This document contains no calculations or measurements, only machine-learned estimates of what each named method would give. Some random noise has been added.

Our surrogate r2SCAN estimate of the work of separation (relaxed separated slabs minus the joined interface, per unit area, with the impurity on its preferred side) for the Sb(0001)/wurtzite-type AlN(11-20) interface after the addition of 1.29 ML of N (remark: not checked against measurements) is about 0.28 J/m².
For W(110) deposited over F at 2/3 monolayer coverage on NaF(001) (rock salt structure) (remark: this method failed a lab check: a work of adhesion's change between two substrates), the relaxed work of separation expected from surrogate r2SCAN+rVV10 is 0.5 J/m2.
Result for the CuAu(101)/monoclinic tungsten trioxide-type WO3(001) junction incorporating an amount of P equivalent to 0.38 ML (remark: not checked against measurements), surrogate r2SCAN level, work of separation (relaxed separated slabs minus the joined interface, per unit area, with the impurity on its preferred side): 0.3 J/m2.
Entry for the Au(111)/scheelite-type BaWO4(001) interface with 9.5e14 C atoms per square centimetre (remark: this method failed a lab check: a work of adhesion's change between two substrates): surrogate r2SCAN+rVV10 work of separation after relaxation = about 0.7 J/m².
Note on a layer of Cr(110) on a substrate of TiB(101) (FeB structure) with 11.5 atoms/nm² of H sandwiched between them (remark: not checked against measurements): relaxed interfacial work of separation with surrogate r2SCAN is about 2.4 J/m².
Within the surrogate r2SCAN+rVV10 approximation, the work of separation (relaxed, with the impurity staying on whichever surface gives the lower energy) for an overlayer of Mg(0001) on rock salt-type NbC(001) with F at a dose of 2.7e14 cm^-2 at the buried interface (remark: this method has passed no lab check, and failed one on pairs that react) takes the value 1.36 J/m2.
The value we adopt for the surrogate r2SCAN impurity-modified work of separation of the Tl(0001)/aluminium diboride-type MgB2(10-11) interface after the addition of 8.7 atoms of Mg per square nanometre (remark: not checked against measurements) is 1.1 J/m².
With surrogate r2SCAN, the impurity-modified work of separation for an overlayer of Pd(111) on ZrO2(210) (polar orthorhombic hafnia structure) with F at a coverage of 0.94 ML at the buried interface (remark: not checked against measurements) is 1.2 J/m2.
For the Ba(110)/bixbyite-type Sc2O3(110) junction incorporating 1.62 ML of B (remark: this method failed a lab check: a work of adhesion's change between two substrates), the film-substrate work of separation (including relaxation, with the impurity remaining on the surface where it is more stable) expected from surrogate r2SCAN+rVV10 is 1.0 J/m2.
Using surrogate r2SCAN+rVV10, we find that the relaxed adhesion energy (work per area to split the interface, minimized over which surface keeps the impurity) for Sb(0001) in contact with CoSi2(110) (fluorite structure) across an interface containing 7.5 B atoms per square nanometre (remark: this method has passed no lab check, and failed one on pairs that react) is 0.97 J/m².
Note on the Ir(111)/CeO2(111) (fluorite structure) stack with a sheet density of 1.1e15 C atoms per cm² between the layers (remark: this method failed a lab check: a work of adhesion's change between two substrates): interfacial work of separation (both surfaces relaxed, impurity retained by the one that binds it more strongly) with surrogate r2SCAN+rVV10 is about 1.6 J/m2.
For an interface holding O at 11.8 atoms per nm² between Pt(111) and rutile-type TiO2(110) (remark: not checked against measurements), the work of separation (relaxed, with the impurity staying on whichever surface gives the lower energy) expected from surrogate r2SCAN is 0.6 J/m².
Applied to CoSi2(111) (fluorite structure) covered first with 0.56 ML of Cl and then with NiAl(110) (remark: this method has passed no lab check, and failed one on pairs that react), surrogate r2SCAN+rVV10 gives the interfacial work of separation as about 0.6 J/m2.
The surrogate r2SCAN+rVV10 functional places the relaxed separation work for the La(001)/B-ended TiB2(0001) (aluminium diboride structure) junction incorporating 0.86 ML of B (remark: this method has passed no lab check, and failed one on pairs that react) at 4.2 J/m².
Next is Ag(001)/V-ended SrVO3(001) (cubic perovskite structure) with 8.2 atoms of O per square nanometre between film and substrate (remark: this method has passed no lab check, and failed one on pairs that react), where surrogate r2SCAN+rVV10 puts the work of separation (relaxed, with the impurity staying on whichever surface gives the lower energy) at 1.67 J/m2.
